# Predictions of a model fitted to DFT for known or invented materials (not first-principles results)

compound; space group; case; theory; remark; result
MgS0.625Se0.375/GaAs0.8125P0.1875 on GaAs(001); -; -; ML-HSE06+SOC; this method failed a lab check; CBO (GaAs₀.₈₁₂₅P₀.₁₈₇₅ − MgS₀.₆₂₅Se₀.₃₇₅) -0.36 eV
amorphous S59H32N9 at 2.093 g/cm³; -; -; ML-r2SCAN+rVV10; a learned potential made the glass; formation energy per atom 0.01 eV per atom
AgYSe2; P-3m1; Y on Ag's site, in the growth that favours it most; ML-r2SCAN with HSE06 band edges; further charges may be stable; midgap formation energy 1.50 eV
SnCa₂I₃; P-3m1, no. 164; -; ML-DFT-HSE06; -; estimated VBM–CBM gap 0.96 eV
non-crystalline Sc₀.₄Hf₀.₃₄B₀.₁₃La₀.₁₃O₀.₇₅N₀.₆₁₃; -; -; ML-DFT-r2SCAN; a learned potential made the glass; static k value 22.4
AgCeCsTe₂Se; Cmcm, no. 63; -; ML-r2SCAN+rVV10; -; electron effective mass m* 28 m0
Ga₆Zn₅; C2/m, no. 12; -; ML-DFT-r2SCAN; -; r2SCAN plasma frequency 7.08 eV
AlGa₂Sb₃; C2/c, no. 15; -; ML-r2SCAN+rVV10; -; incompressibility 53 GPa
Fe₅B₂N₂F₁₀; P2₁, no. 4; -; ML-r2SCAN+U; -; estimated VBM–CBM gap 2.41 eV
ZrO₂; Pca2₁, no. 29; germanium-on-zirconium substitution; ML-DFT-r2SCAN; further charges may be stable; (+/0) level relative to the valence band maximum 0.80 eV
Cd₀.₃₇₅Zn₀.₆₂₅Te–Hg₀.₄₃₇₅Cd₀.₄₃₇₅Mg₀.₁₂₅S₀.₆₈₇₅Se₀.₁₂₅Te₀.₁₈₇₅ heterointerface, pseudomorphic on Zn₀.₇₅Cd₀.₂₅Te(001); -; -; ML-HSE06+SOC; this method failed a lab check; VBO (Zn₀.₆₂₅Cd₀.₃₇₅Te − Hg₀.₄₃₇₅Cd₀.₄₃₇₅Mg₀.₁₂₅S₀.₆₈₇₅Se₀.₁₂₅Te₀.₁₈₇₅) 0.49 eV
non-crystalline 41Bi₂O₃–23Ta₂O₅–36.1HfO₂ (mol%); -; -; ML-r2SCAN with HSE06's shift; "a learned potential made the glass; this method failed a lab check"; estimated Tauc band gap 3.81 eV
crystalline Ta₃Be deposited on amorphous ZrO₂; -; -; ML-DFT-r2SCAN; a learned potential made the glass; unrelaxed interfacial separation energy per unit area 3.93 J m-2
amorphous Si59Mg22Pu10Ta9 oxynitride with 6% N; -; -; ML-DFT-r2SCAN; a learned potential made the glass; formation energy per atom -2.79 eV per atom
NaSbF₆; R-3, no. 148; -; ML-DFT-r2SCAN; -; static dielectric constant ε_0 4.07
1L GaS/Zr(0001); -; -; ML-r2SCAN+rVV10; -; unrelaxed separation energy per unit area 5.73 J m-2
Bi₃Cu₃Y₈La₄; C222, no. 21; -; ML-HSE06+D3; -; estimated VBM–CBM gap 0.00 eV
amorphous MgN₀.₂₆O₀.₆₁ in contact with GaN; -; -; ML-r2SCAN with hybrid band edges; "a learned potential made the glass; this method failed a lab check"; CBO (Mg₁O₀.₆₁N₀.₂₆ − GaN) -0.05 eV
crystalline Sn₃MoC₄ deposited on amorphous SiO₂; -; -; ML-DFT-r2SCAN; "a learned potential made the glass; this method failed a lab check"; effective work function 4.03 eV
Ba₂Tl₂GeSe₅; P-3m1, no. 164; -; an ML model of an optimally tuned hybrid with spin-orbit coupling; -; estimated VBM–CBM gap 1.51 eV
Ba₃SbTe; Pm-3m, no. 221; -; ML-r2SCAN+rVV10; -; G 15.9 GPa
non-crystalline 69.5HfO₂–25.3SiO₂–5.3K₂O (mol%); -; -; ML-DFT-r2SCAN; a learned potential made the glass; static k value 12.8
Ni5Ge3; Cmmm; Ge and Ni on each other's sites, charge: 0; ML-DFT-r2SCAN; -; energy required to interchange two atoms on nearby lattice sites 1.57 eV
SnZnLi₂Se₄; I-4, no. 82; -; ML-DFT-r2SCAN; -; electron effective mass m* 0.31 m0